Estimates, from a fitted model

ML-estimated mean atomic volume [Å³ per atom]
HoMn: 21.8
As3LiO12Zr2: 14.50
CFN: 15.10
Ba4O13Sc6: 14.55
CaCuO6S2: 13.44
ErO3Te: 15.08
H3Sb: 17.59
CaMg2C2H2O8 [Aea2]: 9.90